A fitted model's guesses for possibly hypothetical materials (not first-principles results)

Compound, Space group, Method, L*
Ag3In2As, #63, ML-DFT-r2SCAN, 85.1
Sc3TeS, #38, ML-DFT-r2SCAN, 72.6
DySn4Mn, #216, ML-DFT-r2SCAN, 83.9
BaMg3Ga5PdAu5, P1, ML-DFT-r2SCAN, 84.0
Y6PtAu5, Immm, ML-DFT-r2SCAN, 68.7
WRu6Ir, #166, ML-DFT-r2SCAN, 87.1
Sr2CuZn5, Cmcm, ML-DFT-r2SCAN, 87.2
Pt2CoNiGa4, Amm2, ML-DFT-r2SCAN, 76.5